Rough figures, taken from calculations and perturbed at random

beta-Ga2O3 (space group C2/m), Ga vacancy by approximate DFT-HSE06 (remark: v_Ga(+2) can rearrange into a lower defect; the host may rearrange around v_Ga(+2); v_Ga(+1) can rearrange into a lower defect; the host may rearrange around v_Ga(+1); v_Ga can rearrange into a lower defect) => charge-state transition level (2+/1+) referenced to the VBM 0.22 eV
4H-SiC, P_C–Ga_Si complex by approximate DFT-HSE06 (remark: at or just beyond a band edge in HSE06) => charge-state transition level (1+/0) referenced to the VBM -0.21 eV
α-Al2O3 (space group R-3c), Ca_Al–C_O complex by approximate DFT-HSE06 => charge-state transition level (1−/2−) referenced to the VBM 4.28 eV
alpha-quartz SiO2, C_Si–Al_Si complex by approximate DFT-HSE06 => charge-state transition level (1+/0) referenced to the VBM 0.75 eV
C (space group Fd-3m), S_C–N_C complex by approximate DFT-HSE06 (remark: N_C–S_C(-1) has rearranged away from the named sites) => charge-state transition level (1+/1−) referenced to the VBM 4.47 eV
h-BN (space group P63/mmc), Mg on B's site next to Si on B's site by approximate DFT-HSE06 (remark: the host may rearrange around Mg_B–Si_B(-1)) => charge-state transition level (0/1−) referenced to the VBM 4.24 eV
ordered Hf0.5Zr0.5O2 (space group Pc), W_Hf–C_O complex, chemically ordered alloy by approximate DFT-HSE06 (remark: some electrons of C_O–W_Hf(-4) may be the host's own; some electrons of C_O–W_Hf(-5) may be the host's own) => charge-state transition level (4−/5−) referenced to the VBM 6.14 eV
wurtzite GaN (space group P63mc), Be on Ga's site next to Li on Ga's site by approximate DFT-HSE06 (remark: the host may rearrange around Be_Ga–Li_Ga(+1); the host may rearrange around Be_Ga–Li_Ga(0)) => charge-state transition level (1+/0) referenced to the VBM 0.1 eV
monoclinic HfO2 (space group P21/c), Zr_Hf–S_O complex by approximate DFT-HSE06 => charge-state transition level (0/1−) referenced to the VBM 5.62 eV
hafnon (HfSiO4), V_O–F_O complex by approximate DFT-HSE06 => charge-state transition level (1−/2−) referenced to the VBM 5.98 eV
bixbyite In2O3 (space group Ia-3), V_O–Zr_In complex by approximate DFT-HSE06 => charge-state transition level (3+/2+) referenced to the VBM 2.36 eV
2H-AlN, Ti_Al–Hf_Al complex by approximate DFT-HSE06 (remark: at or just beyond a band edge in HSE06) => charge-state transition level (1−/2−) referenced to the VBM 5.58 eV